Values estimated by a neural network (not first-principles results)

Calculations on NaScCd2O4 (I-4m2) with ML-r²SCAN + SOC yield a hole-band spin splitting of 0.02 meV.